Values estimated by a neural network for materials that may not exist:

Calculations on a-Sb$_{48}$Se$_{38}$Te$_{14}$ with ML-r2SCAN+rVV10 (remark: a learned potential made the glass) yield a ΔE$_{form}$ of -0.09 eV/atom.
Calculations on the Sc-Cu-Au compound Sc$_3$Cu$_4$Au (P4/mmm, tetragonal) with ML-r2SCAN meta-GGA yield a formation enthalpy of -0.31 eV/atom.
With an ML model of the study of adsorption in HSE06 (starting from r2SCAN's structures), we obtain for the (111) BaSO$_4$ surface (Pbcn, orthorhombic) an energy of adsorption of OH from the Heyd–Scuseria–Ernzerhof (HSE06) functional of 2.20 eV.
Calculations on a-Si$_{76}$C$_9$N$_{15}$ (ρ = 2.483 g/cm³) with ML-r2SCAN meta-GGA (remark: a learned potential made the glass) yield a DC dielectric constant of 16.6.
Calculations on Ca2Tl3InAs4S11 (Pmn21) with ML-r2SCAN meta-GGA yield a r2SCAN-calculated ε$_{inf}$ of 6.36.
With ML-r2SCAN meta-GGA, we obtain for a neutral vacant O site in hafnium titanium oxide (Hf$_7$Ti$_2$O$_9$) (Fm-3m, cubic) (at the O-rich extreme) a ΔE$_f$ of 5.15 eV.
With ML-r2SCAN+rVV10, we obtain for a-Si$_{0.71}$Ba$_{0.15}$Al$_{0.14}$O$_{0.817}$N$_{0.642}$ (remark: a learned potential made the glass) a ΔE$_{form}$ of -2.19 eV/atom.
With ML-HSE06 hybrid DFT, we obtain for Sn-site Al in SnCdCu$_2$Se$_3$S (Cm, monoclinic) (remark: further charges may be stable) a trap level E$_t$ − E$_v$ (0/-) of 0.04 eV.
Calculations on rubidium strontium fluoride (Rb$_2$SrF$_4$) (I4/mmm, tetragonal) with ML-revTPSS yield a formation enthalpy of -3.26 eV/atom.
Calculations on MnPbGeO$_4$ (Pnma, orthorhombic) with ML-r2SCAN+U and PBEsol+U yield an electronic contribution to the dielectric constant of 4.54.
With ML-r2SCAN with HSE06 band edges, we obtain for Ni$_3$Si on 4H-SiC(0001) (remark: this method failed a lab check) a barrier height Φ$_{Bn}$ of 1.57 eV.
Calculations on lithium tantalum oxide (Li$_3$TaO$_4$) (Pmn2$_1$, orthorhombic) with ML-GW (G0W0@r2SCAN) yield an estimated band gap of 8.29 eV.
With ML-r2SCAN and PBEsol+U, we obtain for C$_6$H$_6$I$_2$N$_2$O (P-1, triclinic) a static dielectric constant of 5.75.
With ML-r2SCAN with HSE06 band edges, we obtain for C-site N in calcium carbide (CaC$_2$) (I4/mmm, tetragonal) (under the most favorable growth conditions for the defect) (remark: further charges may be stable) a ΔH$_f$ (E$_F$ = E$_{VBM}$ + E$_g$/2) of -0.85 eV.
With ML-HSE06 hybrid DFT, we obtain for calcium manganese nitride (Ca$_6$MnN$_5$) (P6$_3$/mcm, hexagonal) an estimated band gap of 2.25 eV.
With ML-r2SCAN+rVV10, we obtain for the (011) NpPCl$_8$ surface (P2$_1$/c, monoclinic) an E$_{surf}$ of 0.14 J/m^2.